Estimates for ideal, clean interfaces

Crystal, Functional, Remark, Work of separation [J/m²]
Pa-3 PtP2(100) on P4/nmm PbClF(001), ML-estimated r2SCAN+rVV10, -, 0.7
BiTi₈O₇(010) (Cmmm) deposited on Sn(110) (I4₁/amd), ML-estimated r2SCAN+rVV10, -, 1.3
Ta(110) on MgF2(101) (rutile structure), ML-estimated r2SCAN+rVV10, this method failed a lab check: a work of adhesion's change between two substrates, 0.9
NbTe₂(201̄) (C2/m) deposited on Au(111) (Fm3̄m), ML-estimated r2SCAN+rVV10, -, 0.9
Ti₅Se₄(110) (I4/m) deposited on ScSe(100) (Fm3̄m), ML-estimated r2SCAN+rVV10, -, 0.6
YNiBi(100) (F4̄3m) deposited on KCl(100) (Fm3̄m), ML-estimated r2SCAN+rVV10, -, 0.6
HfB₁₂(111) (Fm3̄m) deposited on Ti₂GaN(0001) (P6₃/mmc), ML-estimated r2SCAN+rVV10, -, 8.6
Imm2 Cu2GeTe3(010) on R-3m CuAlO2(01-12), ML-estimated r2SCAN+rVV10, this method failed a lab check: work of separation, 0.6
VTc(111) (Pm3̄m) deposited on CrO₂(100) (P4₂/mnm), ML-estimated r2SCAN+rVV10, -, 3
P63mc MoN(10-10) on P4/mmm MnGa(001), ML-estimated r2SCAN+rVV10, -, 4.1
Fe(110)/TiSi-terminated Ti₅Si₃(101̄1) stack, ML-estimated r2SCAN+rVV10, "this method has passed no lab check, and failed one on pairs that react", 3.7
TiAl₃(101) (I4/mmm) deposited on TiO₂(100) (P4₂/mnm), ML-estimated r2SCAN+rVV10, this method failed a lab check: work of separation, 2.4